Estimated by a model fitted to DFT

ML-predicted r2SCAN+rVV10 gives hexagonal C(0001) grown on rhombohedral Ga2O3(0001) (remark: this method failed a lab check: work of separation) a work of separation of 0.43 J/m².

ML-predicted r2SCAN+rVV10 predicts that L12 CuAu3(100) grown on orthorhombic antiperovskite Sr3SiO(100) (remark: this method failed a lab check: work of separation) has a work of separation of 2.22 J/m².

ML-predicted r2SCAN+rVV10 gives I4/mcm Ta2Ni(101) on Fm-3m NiSi2(111) a work of separation of 4.16 J/m².

ML-predicted r2SCAN+rVV10 gives trigonal Ni2In3(10-10) grown on trigonal V6C5(0001) a work of separation of 3.43 J/m².

ML-predicted r2SCAN+rVV10 predicts that Fe(110) on Ta2O5(111) (B-type pentoxide structure) (remark: this method failed a lab check: a work of adhesion's change between two substrates) has a work of separation of 1.55 J/m².

ML-predicted r2SCAN+rVV10 predicts that rhombohedral Ni3Se2(01-12) grown on tetragonal ZrO2(100) (remark: this method failed a lab check: work of separation) has a work of separation of 0.37 J/m².

ML-predicted r2SCAN+rVV10 gives bcc Na(110) grown on orthorhombic MoP2(010) a work of separation of 1.4 J/m².

ML-predicted r2SCAN+rVV10 gives Fe(110)/PbF2(110) (remark: this method failed a lab check: a work of adhesion's change between two substrates) a work of separation of 1.01 J/m².

ML-predicted r2SCAN+rVV10 gives La(111)/PbO(001) (remark: this method failed a lab check: a work of adhesion's change between two substrates) a work of separation of 0.62 J/m².

ML-predicted r2SCAN+rVV10 gives hexagonal Nb4AlC3(0001) grown on cubic LaB6(111) a work of separation of 2.99 J/m².

ML-predicted r2SCAN+rVV10 gives tetragonal CuAl2(110) grown on hexagonal CdS(0001)A (remark: this method failed a lab check: work of separation) a work of separation of 1.34 J/m².

ML-predicted r2SCAN+rVV10 predicts that orthorhombic BaAu2P4(001) grown on cubic CeO2(111) has a work of separation of 1.02 J/m².

ML-predicted r2SCAN+rVV10 predicts that orthorhombic ZrTe5(010) grown on MoSi2-type TaNi2(110) has a work of separation of 1.63 J/m².

ML-predicted r2SCAN+rVV10 predicts that I4/mmm In(110) on P213 RhSi(100) has a work of separation of 1.78 J/m².

ML-predicted r2SCAN+rVV10 predicts that tetragonal TaTe4(100) grown on bcc Ta(100) has a work of separation of 2.92 J/m².

ML-predicted r2SCAN+rVV10 predicts that rhombohedral Bi(01-12) grown on tetragonal Ta5Ge3(110) has a work of separation of 2.14 J/m².

ML-predicted r2SCAN+rVV10 gives A-type Nd2O3(0001) grown on hexagonal Si3N4(0001) a work of separation of 2.96 J/m².

ML-predicted r2SCAN+rVV10 gives P-3m1 PtTe2(0001) on Cmcm Ta3N5(001) (remark: this method failed a lab check: work of separation) a work of separation of 0.69 J/m².

ML-predicted r2SCAN+rVV10 gives NiAl(110)/Ta-terminated ε-TaN-structured TaN(0001) (remark: this method has passed no lab check, and failed one on pairs that react) a work of separation of 4.99 J/m².

ML-predicted r2SCAN+rVV10 gives fluorite-type NiSi2(111) grown on cubic AcH2(111) a work of separation of 1.72 J/m².

ML-predicted r2SCAN+rVV10 predicts that R32 Ni3S2(10-11) on Immm Li2PdO2(001) (remark: this method failed a lab check: work of separation) has a work of separation of 0.56 J/m².

ML-predicted r2SCAN+rVV10 gives monoclinic MoO2(100) grown on antifluorite Rh2P(110) a work of separation of 1.48 J/m².

ML-predicted r2SCAN+rVV10 gives P63/mmc Os(10-10) on Pm-3m ThRh3(100) a work of separation of 5.16 J/m².

ML-predicted r2SCAN+rVV10 predicts that cubic Sc3InN(111) grown on cubic YMg(110) has a work of separation of 2.72 J/m².

ML-predicted r2SCAN+rVV10 predicts that cubic Sc3InN(100) grown on cubic CoSi(110) has a work of separation of 3.17 J/m².

ML-predicted r2SCAN+rVV10 predicts that tetragonal Sn(100) grown on monoclinic HgCdO2(100) (remark: this method failed a lab check: work of separation) has a work of separation of 0.89 J/m².

ML-predicted r2SCAN+rVV10 gives hexagonal Mg(0001) grown on C15 HfMo2(110) a work of separation of 2.57 J/m².

ML-predicted r2SCAN+rVV10 predicts that D03 LaMg3(111) grown on 413 MAX phase AlTi4N3(0001) has a work of separation of 2.62 J/m².

ML-predicted r2SCAN+rVV10 predicts that P21/m TaSe3(001) on Fd-3m NdMg2(110) has a work of separation of 1.93 J/m².

ML-predicted r2SCAN+rVV10 predicts that cubic BP(100) grown on cubic LiCl(100) has a work of separation of 0.13 J/m².

ML-predicted r2SCAN+rVV10 gives Sr(111)/Ni2B(101) (remark: this method has passed no lab check, and failed one on pairs that react) a work of separation of 2.66 J/m².

ML-predicted r2SCAN+rVV10 gives Pb(111)/BaO-terminated BaSnO3(001) (remark: this method failed a lab check: a work of adhesion's change between two substrates) a work of separation of 0.54 J/m².